We used a machine-learned model to estimate what the named method would give for every value below; these are not calculations or measurements. Some random noise has been added.

The ML-predicted r²SCAN number for the interface segregation energy of Ga substituting for Si at the plane of contact between Co and Si(001) (remark: an idealized interface) is -1.3 eV.
For the interface segregation energy (lowest-energy interface site minus semiconductor bulk site) for one Zn atom in place of a host Si atom sitting between the a-Al₂O₃ film and the Si(001) surface (remark: an idealized interface; a learned potential made the glass), the ML-predicted r²SCAN value is 0.2 eV.
The segregation energy (final minus initial energy as the dopant leaves the semiconductor interior for the best interface site) obtained with ML-predicted r²SCAN for N on the Si sublattice where Nb₃In meets Si(111) (remark: an idealized interface) is -2.8 eV.
For reference, the ML-predicted r²SCAN segregation energy for one Bi atom in place of a host Si atom at the boundary between Si(111) and a film of Ti₃Rh₅ (remark: an idealized interface) is -1.2 eV.
Density functional theory with ML-predicted r²SCAN puts the interface segregation energy for In substituting for Ge at the boundary between Ge(111) and a film of Gd₃Si₅ (remark: an idealized interface) at -0.7 eV.
For substitutional Bi at the plane of contact between HfSi₂ and SiGe(001) (remark: an idealized interface), the bulk-to-interface transfer energy (dopant energy at the best interface site minus that in the semiconductor) at the ML-predicted r²SCAN level of theory is about -0.9 eV.
The ML-predicted r²SCAN result for the segregation energy of a single Al interstitial at the buried interface of Pt₃Si-covered Ge(111) (remark: an idealized interface) is -4.0 eV.
With ML-predicted r²SCAN, the bulk-to-interface transfer energy (dopant energy at the best interface site minus that in the semiconductor) for an interstitial Hf atom in the interfacial region of Pt₂Ge/Si(001) (remark: an idealized interface) is -3.4 eV.
Going by ML-predicted r²SCAN, the interface segregation energy (referenced to the dopant inside the semiconductor, negative if the best interface site attracts it) for an interface between V₅Si₃ and SiGe(001) containing Cr at an interstitial site (remark: an idealized interface) should be -3.2 eV.
[ML-predicted r²SCAN] The best-site segregation energy (interface minus semiconductor interior) for Be occupying one Si site at the a-Hf₀.₇Ga₀.₃O₁.₈₅/SiGe₃(001) interface (remark: an idealized interface; a learned potential made the glass) is about 0.1 eV.
Note that the ML-predicted r²SCAN segregation energy (negative when the best interface site is more stable than a site inside the semiconductor) for an interface between ScNiSi and Si(111) containing Nb at an interstitial site (remark: an idealized interface) is -0.4 eV.
